Machine-learning estimates for possibly hypothetical materials (not simulated directly):

[ML-r2SCAN meta-GGA] WB2 on InGaAs2(110): interface energy = 1.80 J/m²
[ML-r2SCAN meta-GGA] crystalline OsPt on top of a-Al₂O₃ (remark: a learned potential made the glass; this method failed a lab check): effective work function = 5.35 eV
[ML-r2SCAN+rVV10] Pr₆U₃Se₅S₁₀ (No. 1), (111) face: surface energy = 0.80 J/m2
[ML-HSEsol] Li₂₄WV₇O₂₈ (No. 1): predicted band gap = 1.98 eV
[ML-PBE0] Ca(N₃)F (No. 187) (remark: without LO-TO splitting): top optical phonon = 2303 cm-1
[ML-r2SCAN+rVV10] Al₂Si₇C₇N₂ (No. 156) (remark: without LO-TO splitting): top optical phonon = 951 cm-1
[ML-r2SCAN+rVV10] ML PtS₂ contacted by ZrC(100): unrelaxed work of separation = 0.84 J/m²
[ML-r2SCAN meta-GGA] (Mo,Th)O_x-inserted amorphous SiO₂/HfO₂ (inserted cations: 75% Mo, 25% Th) (remark: a learned potential made the glass; this method failed a lab check; the HfO2 is largely crystalline): threshold shift = -0.264 V
[ML-r2SCAN with HSE06 band edges] La3In on 3C-SiC(110) (remark: this method failed a lab check): electron barrier = 0.65 eV
[ML-r2SCAN meta-GGA] BaZn₂ (No. 74): phonon-limited resistivity at 300 K = 86 μΩ cm
[ML-HSE06 hybrid DFT] KCrVCl₆ (No. 163): predicted band gap = 2.38 eV
[ML-r2SCAN meta-GGA] La₂Mg₈TiCN₁₀ (No. 7), (111) face, from the bulk band edges: ionization energy = 3.41 eV
[ML-r2SCAN+rVV10] amorphous Si49C27N24 at 2.052 g/cm³ (remark: a learned potential made the glass): formation energy = -0.12 eV/atom
[ML-HSE06 hybrid DFT] Sr2Th5H12C4N12 (C2/c): predicted band gap = 2.16 eV
[ML-r2SCAN meta-GGA] Ac4N4S3 (Amm2): predicted band gap = 1.24 eV
[ML-r2SCAN with HSE06's shift] amorphous 42.2Ta₂O₅–43.8MgO–14.1Sc₂O₃ (mol%) (remark: a learned potential made the glass; this method failed a lab check): predicted Tauc gap = 4.93 eV
[ML-HSE06 hybrid DFT] Al₇ScN₈ (No. 8), N_{Sc} center (remark: further charges may be stable): transition level above valence band (+1/0) = 2.30 eV
[an ML model of the study of adsorption in HSE06 (starting from r2SCAN+rVV10's structures)] Ti₂IrB₂ (No. 58), (100) face: adsorption energy of CO by HSE06 = -2.71 eV
[ML-r2SCAN+rVV10] LiY3Ag2Hg3S9 (P63mc): bulk modulus = 60 GPa
[ML-r2SCAN+rVV10] amorphous 97HfO₂-3ZrO₂ (mol%) (remark: a learned potential made the glass): Young's modulus = 152 GPa
[ML-r2SCAN+U] TmMnNiSO7 (P21/c) (remark: without LO-TO splitting): top optical phonon = 1020 cm-1
[ML-r2SCAN with HSE06 band edges] ZnB2O4 (Fd-3m), B on Zn's site, in the growth that favours it most (remark: further charges may be stable): formation energy with Fermi level in mid gap = 1.51 eV
[ML-r2SCAN meta-GGA] CaCrTa2Sb4 (Cmcm): predicted band gap = 0.00 eV
[ML-r2SCAN meta-GGA] amorphous Si46Al28Ta26 oxide (remark: a learned potential made the glass): formation energy = -2.96 eV/atom